Surrogate-model predictions

| formula | space group | case | method | remark | result |
|---|---|---|---|---|---|
| 4H-SiC | P63mc | Cr_i defect paired with the F_C substitutional defect at nearest-neighbour distance | estimated HSE06 | shallow levels aren't counted | (+3/+2) level measured from the valence band maximum 0.44 eV |
| monoclinic HfO2 | - | Lu substituting for Hf in the first coordination shell of N at an interstitial site | surrogate HSE06 | shallow levels aren't counted | transition level for +1/0 relative to the VBM 2.24 eV |
| theta-Al2O3 | C2/m | Si occupying one Al site adjacent to one Si atom in place of a host Al atom | ML-predicted HSE06 | shallow levels aren't counted | transition level above valence band (0/-2) 6.53 eV |
| diamond-cubic Ge | - | Cl on Ge's site next to Ga on Ge's site | surrogate HSE06 | shallow levels aren't counted | thermodynamic charge transition level (+1/0) from the valence band 0.49 eV |
| monoclinic ZrO2 | - | strontium on the zirconium site next to a Ta_Zr substitution | ML-predicted HSE06 | shallow levels aren't counted | transition level above valence band (+2/+1) 0.43 eV |
| α-quartz SiO2 | - | H interstitial and an extra Be atom between lattice sites side by side | surrogate HSE06 | shallow levels aren't counted | transition level for +3/+1 relative to the VBM 2.16 eV |
| α-GaN | - | single Fe atom replacing Ga as a nearest neighbour of substitutional Mn on the Ga site | ML-estimated HSE06 | shallow levels aren't counted | transition level for 0/-1 relative to the VBM 1.59 eV |
| w-AlN | - | arsenic at a nitrogen site paired with silicon substituting for aluminum | ML-HSE06 | shallow levels aren't counted | position of the +3/+2 level above the VBM 0.07 eV |